Values estimated by a neural network for known or invented materials

ML-r2SCAN run on MnCo2 intermetallic [I4_1/amd, No. 141], (114) surface finished: surface energy = 2.34 J/m2
ML-r2SCAN run on Ni2TaSi (nickel tantalum silicide) [Imm2, No. 44], (001) surface finished: surface energy = 2.48 J/m2
ML-r2SCAN run on Co3NiO5 (cobalt nickel oxide) [I4mm, No. 107], (101) surface finished: surface energy = 1.69 J/m2
ML-r2SCAN run on Ra24Sr11HfO36 [Pmmm], (100) surface finished: surface energy = 0.36 J/m2
ML-r2SCAN run on NiCoSi2 (nickel cobalt silicide) [P-3m1, No. 164], (11-20) surface finished: surface energy = 1.88 J/m2
ML-r2SCAN run on YTaB2 (yttrium tantalum boride) [Pnma, No. 62], (100) surface finished: surface energy = 2.22 J/m2
ML-r2SCAN+U run on Ag3AuO2 (silver gold oxide) [I4_132, No. 214], (111) surface finished: surface energy = 0.72 J/m2
ML-r2SCAN+rVV10 run on K4Ag18Te11 [Fm-3m], (110) surface finished: surface energy = 0.46 J/m2
ML-r2SCAN run on zirconium titanate(010) surface [Pca2_1, No. 29] finished: surface energy = 1.21 J/m2
ML-r2SCAN run on Nb2ZnIn [P4/mmm], (110) surface finished: surface energy = 1.72 J/m2
ML-r2SCAN run on TiV6Zn4Mo2Pd3(001) surface [C2/m, No. 12] finished: surface energy = 1.47 J/m2
ML-r2SCAN run on Sc3SnP5Se6S6(010) surface [Cm, No. 8] finished: surface energy = 0.40 J/m2
ML-r2SCAN run on La2CuGe2 (lanthanum copper germanide) [P4/mbm, No. 127], (201) surface finished: surface energy = 0.89 J/m2
ML-PBEsol run on Ti6PdGe2 (titanium palladium germanide) [P-62m, No. 189], (30-31) surface finished: surface energy = 2.11 J/m2
ML-r2SCAN run on Ti4Sb (titanium antimonide) [C2/m, No. 12], (110) surface finished: surface energy = 1.46 J/m2
ML-r2SCAN+rVV10 run on Sn4PTe2Se(001) surface [P2/m, No. 10] finished: surface energy = 0.40 J/m2